Estimates, from a fitted model

For each compound: ML-estimated energy gap [electron volts]; ML-estimated modulus of compression [GPa]
Al$_{0.99}$Mn$_{0.01}$N, 5.65 215
Er$_{2}$Zn$_{0.1}$Cd$_{0.9}$S$_{4}$, 2.50 74
Sc0.5Cr0.5InNiO4, 2.64 186
Ba$_{2}$InTaS$_{6}$, 1.61 60
Cs3Tb1.9Sb0.1Br9, 4.21 14.2
Tl5Ge2P3Pb3Se17, 1.58 23.8
Ag$_{3}$SBr$_{0.28}$I$_{0.72}$, 1.02 44.1
AgLaSiO4 (P21/c), 4.04 106
KInTe$_{4}$Hg$_{2}$, 1.14 20.1
CaAg$_{0.9}$Cu$_{0.1}$As (P-62m), 0.55 69
In$_{0.2}$Al$_{0.8}$FeO$_{3}$, 2.21 204
H$_{3}$MgMnN$_{3}$, 2.21 38.5
Ce$_{3}$H$_{3}$CuSe$_{4}$, 1.84 60
CI$_{3.8}$Cl$_{0.2}$, 2.24 9.0
K$_{3}$Zn$_{3}$GaSbP$_{3}$, 1.21 37.1
CsPbI$_{1.69}$Br$_{1.31}$ (Pnma), 2.08 13.8
RbSr2TbTe2S2, 2.80 38.4
K$_{2}$In$_{3}$S$_{6}$O, 2.52 27.1
As$_{0.01}$N$_{0.99}$ (Cmce), 7.34 2.88
Tl$_{1.9}$Cs$_{0.1}$TiSe$_{3}$ (C2/m), 0.72 26.0
Rb$_{3}$Nb$_{2}$AsS$_{11}$, 2.04 18.5
CoAgSe$_{2}$, 0.42 73
CsIF4 (I4/mcm), 3.81 14.5
KSnAsSe$_{5}$ (Pbam), 1.56 18.2
PbSiS3, 2.63 31.1
Cd$_{0.99}$Be$_{0.01}$Se, 1.79 53
BaVSeF, 1.28 57
Cs$_{2}$Na$_{0.85}$K$_{0.15}$YI$_{6}$, 3.86 12.4
CuGa$_{0.23}$In$_{0.77}$Se$_{2}$, 1.12 58
Si$_{0.8}$Ni$_{2}$Ge$_{0.2}$O$_{4}$, 4.36 196
EuHSe$_{2}$O$_{8}$ (Pbca), 3.25 46.5
CaAl$_{2}$Te$_{4}$, 2.08 28.2